A machine-learned model estimated all of the following values to approximate the stated functional; they are not calculations or measurements. Some random noise has been added.

ML-predicted r2SCAN+rVV10 predicts the relaxed interfacial work of separation for Ir(111) on Ta₂O₅(111) (B-type pentoxide structure) with nitrogen at an areal density of 10.0 nm^-2 where the two meet (remark: this method failed a lab check: a work of adhesion's change between two substrates) to be about 0.9 J/m^2.
ML-predicted HSE | F on Si's site next to vanadium on Si's site in zinc-blende SiGe (F-43m, an ordered alloy) | complex binding energy (neutral pair from neutral constituents, positive if bound) | about 0.8 eV
Result for a defect pair of a Bi atom occupying a Ge lattice site and the B interstitial in zincblende SiGe (No. 216, an ordered alloy), ML-predicted HSE level, binding energy Eb (positive = bound) for neutral pair from neutral constituents: 0.90 eV.
For a dopant-vacancy complex of composition BTeV in Si, we find the ML-predicted HSE total binding energy (energy released on assembling the neutral cluster from isolated neutral defects) to be about 4.06 eV.
In this work, the total neutral-cluster binding energy for a monovacancy with two N and two In substituted in its first shell in diamond cubic Si at the ML-predicted HSE level is 7.4 eV.
Evaluating the work of separation (relaxed, with the impurity staying on whichever surface gives the lower energy) for the Sn(100)/HfC(001) (rock salt structure) boundary decorated with sulfur at 4.7 atoms per nm² (remark: not checked against measurements) with ML-predicted r²SCAN gives 0.3 J/m^2.
Note on MoB₂(011̄2) (rhombohedral MoB₂ structure) covered first with 13.0 atoms/nm² of hydrogen and then with CuZn(110) (remark: not checked against measurements): relaxed separation work with ML-predicted r²SCAN is 1.0 J/m^2.
If ML-predicted r²SCAN is used for the carbon interstitial at the interface that Ge(111) forms with NiSi₂ (fluorite type) (remark: an idealized interface), the resulting energy of segregation (dopant at the optimal interface site minus dopant in the semiconductor) is -1.2 eV.
With the ML-predicted r²SCAN functional, the dopant segregation energy (best interface site relative to the semiconductor interior, negative if the interface is preferred) for one zinc atom in an interstitial position at the plane of contact between Cu (fcc) and Si(111) (remark: an idealized interface) works out to -0.72 eV.
Modelling the complex formed by Te replacing As and a H interstitial (Te_As–H_i) in aluminium arsenide with ML-predicted HSE, one finds that the binding energy E_b for neutral defects (energy released on pairing) is about 0.9 eV.
The solute segregation energy (energy with the dopant at its preferred interface site less that with it in the semiconductor) that ML-predicted r²SCAN assigns to tellurium on the Ge sublattice sitting between the Ru₂Si film and the Ge(110) surface (remark: an idealized interface) is -2.3 eV.
The ML-predicted r²SCAN relaxed work of separation (cost per unit area of detaching the film, with the impurity on the more favourable face) for Mo-terminated Mo₂B(001) (CuAl2 structure) coated with Sn(100), with hydrogen at 13.1 atoms per nm² at the boundary (remark: not checked against measurements) is 0.5 J/m^2.
The binding energy (positive if they attract) (between neutral defects) for the O(Si)–O(Si) complex in zinc blende SiGe (ordered alloy structure), according to ML-predicted HSE, is about 1.30 eV.
The predicted dopant segregation energy for molybdenum at an interstitial site at the interface that Si(111) forms with Mg₂La (remark: an idealized interface), using ML-predicted r²SCAN, is -2.12 eV.
